These calculated values have been blurred a little, so none is exact

{"compound": "zinc blende SiGe", "system": "As substituting for Si neighboring Sb substituting for Si (As_Si–Sb_Si), alloy with ordered site occupancy", "method": "approximate HSE06", "pairing energy (positive = bound) for EF = Ev + Eg/2 [eV]": -0.3}
{"compound": "copper", "space_group": "Fm-3m, No. 225", "system": "diffusion of the Ag_Cu-Va_Cu complex, fcc", "method": "approximate r²SCAN", "migration barrier for 3D percolation [eV]": 0.72}
{"compound": "hafnium(IV) oxide", "space_group": "Pca21, No. 29", "system": "diffusion of the C_O-Va_O complex, polar orthorhombic, charge state 0", "method": "approximate HSE06", "migration barrier Em in the [0 0 1] direction [eV]": 1.68}
{"compound": "alpha-quartz silicon(IV) oxide", "space_group": "P3221, No. 154", "system": "C substituting for O neighboring Ga substituting for Si (C_O–Ga_Si)", "method": "approximate HSE06", "remark": "C_O–Ga_Si(+3) can rearrange into a lower defect; C_O–Ga_Si(+3) may not be converged; C_O–Ga_Si can rearrange into a lower defect; the host may rearrange around C_O–Ga_Si(+3)", "pairing energy (positive = bound) for p-type limit, EF = Ev [eV]": 5.95}
{"compound": "monoclinic ZrO2", "space_group": "P21/c", "system": "Al on Zr's site next to Al on Zr's site", "method": "approximate HSE06", "pairing energy (positive = bound) for EF = Ev + Eg/2 [eV]": -0.12}
{"compound": "tetragonal germanium(IV) oxide", "system": "Ga substituting for Ge neighboring Ga substituting for Ge (Ga_Ge–Ga_Ge)", "method": "approximate HSE06", "Ec − ε(1−/2−) [eV]": 3.76}
{"compound": "cubic zinc telluride", "system": "Al substituting for Zn neighboring P substituting for Te (Al_Zn–P_Te)", "method": "approximate HSE06", "pairing energy (positive = bound) for (Al_Zn–P_Te) (q = 0) from Al_Zn (q = +1) + P_Te (q = -1) [eV]": 0.78}
{"compound": "boron nitride", "space_group": "F-43m, No. 216", "system": "S_i migration, zinc-blende, charge state +2, unpaired electrons: 2", "method": "approximate r²SCAN", "remark": "If the spin changes on the way, to 0 unpaired electrons, the barrier in r2SCAN could be as low as 4.10 eV; If the spin changes on the way, to 0 unpaired electrons, the barrier in HSE06 could be as low as 4.08 eV", "migration barrier for 3D percolation [eV]": 5.21}
{"compound": "tetragonal rutile tin(IV) oxide", "system": "Sb substituting for Sn neighboring a vacant O site (Sb_Sn–Va_O)", "method": "approximate HSE06", "pairing energy (positive = bound) for (Sb_Sn–Va_O) (q = +1) from Sb_Sn (q = +1) + Va_O (q = 0) [eV]": 0.68}
{"compound": "4H-carborundum", "space_group": "P63mc, No. 186", "system": "Cl substituting for C neighboring vanadium substituting for Si", "method": "approximate HSE06", "pairing energy (positive = bound) for (Cl_C–vanadium_Si) (q = -1) from Cl_C (q = 0) + vanadium_Si (q = -1) [eV]": 1.41}
{"compound": "wurtzite gallium mononitride", "system": "F in an interstitial position neighboring H in an interstitial position (F_i–H_i)", "method": "approximate HSE06", "remark": "F_i–H_i can rearrange into a lower defect; F_i can rearrange into a lower defect", "pairing energy (positive = bound) for (F_i–H_i) (q = +1) from F_i (q = 0) + H_i (q = +1) [eV]": 0.72}
{"compound": "2H-moly disulfide", "system": "Cl substituting for S neighboring H in an interstitial position (Cl_S–H_i)", "method": "approximate HSE06", "pairing energy (positive = bound) for (Cl_S–H_i) (q = +2) from Cl_S (q = +1) + H_i (q = +1) [eV]": 0.02}
{"compound": "indium gallium zinc oxide", "space_group": "P2/m, No. 10", "system": "Hf substituting for In neighboring H in an interstitial position (Hf_In–H_i), alloy with ordered site occupancy", "method": "approximate HSE06", "pairing energy (positive = bound) for EF = Ev + Eg/2 [eV]": -0.03}
{"compound": "titanium(III) nitride", "space_group": "Fm-3m, No. 225", "system": "diffusion of the O_N-Va_N complex, rock-salt", "method": "approximate r²SCAN", "migration barrier for 3D percolation [eV]": 3.54}
{"compound": "gallium sesquioxide", "space_group": "C2/m, No. 12", "system": "W_i migration, β-phase, charge state +6", "method": "approximate r²SCAN", "remark": "r2SCAN's barrier changed by +0.30 eV from the smaller supercell to the larger, so it may not be converged in the cell's size; The r2SCAN search in 90 sites also met a path whose top is at only about 1.7 eV", "migration barrier Em in the [0 1 0] direction [eV]": 1.9}
{"compound": "germanium-I", "system": "substitutional Al dopant neighboring H in an interstitial position (Al_Ge–H_i)", "method": "approximate HSE06", "pairing energy (positive = bound) for neutral pair from neutral constituents [eV]": 1.51}
{"compound": "cubic diamond (carbon)", "system": "substitutional N dopant neighboring a substitutional S dopant (N_C–S_C)", "method": "approximate HSE06", "pairing energy (positive = bound) for EF = Ev + Eg/2 [eV]": 2.47}
{"compound": "cubic scandium sesquioxide", "space_group": "Ia-3, No. 206", "system": "Mg substituting for Sc neighboring Mg substituting for Sc (Mg_Sc–Mg_Sc)", "method": "approximate HSE06", "remark": "the host may rearrange around Mg_Sc–Mg_Sc(+2); the host may rearrange around Mg_Sc–Mg_Sc(+1)", "ε(2+/1+) − Ev [eV]": 0.07}
{"compound": "wurtzite aluminium nitride", "space_group": "P63mc, No. 186", "system": "B substituting for Al neighboring Zr substituting for Al (B_Al–Zr_Al)", "method": "approximate HSE06", "pairing energy (positive = bound) for (B_Al–Zr_Al) (q = 0) from B_Al (q = 0) + Zr_Al (q = 0) [eV]": 0.41}
{"compound": "LaAlO3", "space_group": "R-3c", "system": "Sn migration by the interstitial mechanism, rhombohedral, charge +4", "method": "approximate HSE06", "remark": "In r2SCAN a form with the displaced host atom further from the guest, or the host further rearranged, lies up to 0.5 eV below the lowest compact form", "migration barrier for 3D percolation [eV]": 3.37}
{"compound": "α-aluminum(III) oxide", "space_group": "R-3c, No. 167", "system": "vacant Al site neighboring a vacant O site (Va_Al–Va_O)", "method": "approximate HSE06", "remark": "the host may rearrange around v_Al–v_O(-3)", "Ec − ε(2−/3−) [eV]": 2.24}
{"compound": "Cu2O", "space_group": "Pn-3m", "system": "N on O's site next to N on O's site", "method": "approximate HSE06", "pairing energy (positive = bound) for (N_O–N_O) (q = +1) from N_O (q = 0) + N_O (q = +1) [eV]": 0.27}
{"compound": "tantalum(IV) carbide", "space_group": "Fm-3m, No. 225", "system": "diffusion of the Ni_Ta-Va_Ta complex, rock-salt", "method": "approximate r²SCAN", "migration barrier for 3D percolation [eV]": 4.26}
{"compound": "yttrium sesquioxide", "space_group": "Ia-3, No. 206", "system": "diffusion of the Ga_Y-Va_Y complex, bixbyite, charge state -3", "method": "approximate r²SCAN", "migration barrier for 3D percolation [eV]": 1.81}